At the ML-r2SCAN with HSE06 band edges level, O on S's site in SrB2S4 (space group P21/c) (in the growth that favours it most) (remark: further charges may be stable) shows a formation energy with Fermi level in mid gap of 0.81 eV.
At the ML model of the study of a defect (r2SCAN, against HSE06's band edges) level, a Fe substitutional on Co in pyrite-type cobalt phosphosulfide (remark: further charges may be stable) shows a defect's formation energy in mid-gap, under the growth that favours it of 0.83 eV.
At the ML-r2SCAN with HSE06 band edges level, a Cs substitutional on Ca in takedaite (calcium orthoborate) (in the growth that favours it most) (remark: further charges may be stable) shows a formation energy with Fermi level in mid gap of 1.04 eV.
At the ML-r2SCAN+rVV10 with HSE06 band edges level, a Ba substitutional on Cs in elpasolite Cs₂NaErCl₆ (in the growth that favours it most) (remark: further charges may be stable) shows a formation energy with Fermi level in mid gap of -0.89 eV.
According to ML-r2SCAN+rVV10 with HSE06 band edges, a F substitutional on S in hexagonal ordered W₀.₅Mo₀.₅SeS (space group P6̄m2, no. 187) (in the growth that favours it most) (remark: further charges may be stable) has a formation energy with Fermi level in mid gap of 1.71 eV.
According to ML-r2SCAN+rVV10 with HSE06 band edges, an Al substitutional on Ti in monoclinic Zr₂TiS₆ (space group C2/m, no. 12) (in the growth that favours it most) (remark: further charges may be stable) has a formation energy with Fermi level in mid gap of 0.71 eV.
According to ML-r2SCAN+rVV10 with HSE06 band edges, H in an interstitial position in triclinic Ba(PF₆)₂ (barium hexafluorophosphate) (space group P1, no. 1) (in the growth that favours it most) (remark: further charges may be stable) has a formation energy with Fermi level in mid gap of 1.47 eV.
At the ML model of the study of a defect (r2SCAN+rVV10, against HSE06's band edges, with one trapped carrier's self-interaction removed) level, a S substitutional on Cl in triclinic (NH₄)₃CsMn₄Cl₁₂ (space group P1, no. 1) (remark: further charges may be stable) shows a defect's formation energy in mid-gap, under the growth that favours it of 1.12 eV.
At the ML model of the study of a defect (r2SCAN+rVV10, against HSE06's band edges) level, a Pt substitutional on Ga in monoclinic AgGaTeS (space group Cc, no. 9) (remark: further charges may be stable) shows a defect's formation energy in mid-gap, under the growth that favours it of 2.35 eV.
At the ML-r2SCAN with HSE06 band edges level, a Cu substitutional on Ca in B3 calcium telluride (in the growth that favours it most) (remark: further charges may be stable) shows a formation energy with Fermi level in mid gap of 0.92 eV.
At the ML-r2SCAN+rVV10 with HSE06 band edges level, a vanadium substitutional on Be in tetragonal AgBe₂AlS₄ (space group I4̄2m, no. 121) (in the growth that favours it most) (remark: further charges may be stable) shows a formation energy with Fermi level in mid gap of 1.19 eV.
According to ML-r2SCAN with HSE06 band edges, a Ba vacancy in orthorhombic BaAl₄Se₇ (space group Pmn2₁, no. 31) (in the growth that favours it most) (remark: further charges may be stable) has a formation energy with Fermi level in mid gap of 0.09 eV.
According to ML-r2SCAN with HSE06 band edges, interstitial N in Mg4N2S (space group Cmcm) (in the growth that favours it most) (remark: further charges may be stable) has a formation energy with Fermi level in mid gap of 2.67 eV.
At the ML-r2SCAN+rVV10 with HSE06 band edges level, an Er substitutional on Cd in rhombohedral ordered Hg₀.₅Cd₀.₅Se₀.₅S₀.₅ (space group R3m, no. 160) (in the growth that favours it most) (remark: further charges may be stable) shows a formation energy with Fermi level in mid gap of 0.77 eV.
According to ML-r2SCAN with HSE06 band edges, a Ge substitutional on Sb in tetragonal Hf₂Pd₂AlSb (space group I4̄2d, no. 122) (in the growth that favours it most) (remark: further charges may be stable) has a formation energy with Fermi level in mid gap of 0.81 eV.
According to ML-r2SCAN with HSE06 band edges, Li on Cd's site in Cu2CdGeSe2S2 (space group C2) (in the growth that favours it most) (remark: further charges may be stable) has a formation energy with Fermi level in mid gap of 0.16 eV.
At the ML model of the study of a defect (r2SCAN, against HSE06's band edges) level, interstitial H in ScBiSe3 (space group R3c) (remark: further charges may be stable) shows a defect's formation energy in mid-gap, under the growth that favours it of 1.40 eV.
At the ML-r2SCAN+rVV10 with HSE06 band edges level, P on Y's site in Cs2YCuP2 (space group P-4m2) (in the growth that favours it most) (remark: further charges may be stable) shows a formation energy with Fermi level in mid gap of 1.92 eV.
According to ML-r2SCAN with HSE06 band edges, interstitial C in triclinic C₁₆H₁₈OS (space group P1̄, no. 2) (in the growth that favours it most) (remark: further charges may be stable) has a formation energy with Fermi level in mid gap of 3.02 eV.
According to ML-r2SCAN+rVV10 with HSE06 band edges, antisite Cd on the Ag sublattice in tetragonal AgCd₂GaTe₄ (space group I4̄2m, no. 121) (in the growth that favours it most) (remark: further charges may be stable) has a formation energy with Fermi level in mid gap of 0.16 eV.
At the ML-r2SCAN with HSE06 band edges level, a Ta substitutional on U in fluorite-type uranium dinitride (in the growth that favours it most) (remark: further charges may be stable) shows a formation energy with Fermi level in mid gap of 1.79 eV.
At the ML-r2SCAN with HSE06 band edges level, a Se substitutional on O in monoclinic Gd₃ScTa₁₂O₃₆ (space group Cm, no. 8) (in the growth that favours it most) (remark: further charges may be stable) shows a formation energy with Fermi level in mid gap of 1.20 eV.
According to ML-r2SCAN+rVV10 with HSE06 band edges, antisite Te on the In sublattice in monoclinic ordered Al₀.₅In₀.₅Te₀.₆S₀.₄ (space group P2₁, no. 4) (in the growth that favours it most) (remark: further charges may be stable) has a formation energy with Fermi level in mid gap of 1.35 eV.
At the ML-r2SCAN with HSE06 band edges level, a Se vacancy in cubic BiSbSe (space group P2₁3, no. 198) (in the growth that favours it most) (remark: further charges may be stable) shows a formation energy with Fermi level in mid gap of 1.02 eV.
According to ML-r2SCAN with HSE06 band edges, a Ca substitutional on Y in orthorhombic YOI (yttrium oxyiodide) (space group Pnma, no. 62) (in the growth that favours it most) (remark: further charges may be stable) has a formation energy with Fermi level in mid gap of 0.03 eV.
At the ML-r2SCAN with HSE06 band edges level, Mn on Ag's site in AgGaS2 (space group R-3m) (in the growth that favours it most) (remark: further charges may be stable) shows a formation energy with Fermi level in mid gap of 0.02 eV.
At the ML model of the study of a defect (r2SCAN, against HSE06's band edges) level, O in an interstitial position in monoclinic ordered HgGeAs₀.₅P₁.₅ (space group C2, no. 5) (remark: further charges may be stable) shows a defect's formation energy in mid-gap, under the growth that favours it of 1.67 eV.
At the ML-r2SCAN with HSE06 band edges level, K vacancy in KZnP3O9 (space group P-6c2) (in the growth that favours it most) (remark: further charges may be stable) shows a formation energy with Fermi level in mid gap of -0.35 eV.
At the ML-r2SCAN with HSE06 band edges level, antisite Ba on the Sc sublattice in monoclinic BaSc₂Ge₃O₁₀ (space group P2₁/m, no. 11) (in the growth that favours it most) (remark: further charges may be stable) shows a formation energy with Fermi level in mid gap of 2.33 eV.
At the ML-r2SCAN with HSE06 band edges level, Al on Mg's site in Mg3ZnO4 (space group Cm) (in the growth that favours it most) (remark: further charges may be stable) shows a formation energy with Fermi level in mid gap of -0.96 eV.
According to ML-r2SCAN with HSE06 band edges, an Al substitutional on Mg in trigonal BaCa₂MgSi₂O₈ (space group P3̄, no. 147) (in the growth that favours it most) (remark: further charges may be stable) has a formation energy with Fermi level in mid gap of -0.21 eV.
At the ML-r2SCAN with HSE06 band edges level, S on F's site in RbBi4F13 (space group I-4) (in the growth that favours it most) (remark: further charges may be stable) shows a formation energy with Fermi level in mid gap of 2.12 eV.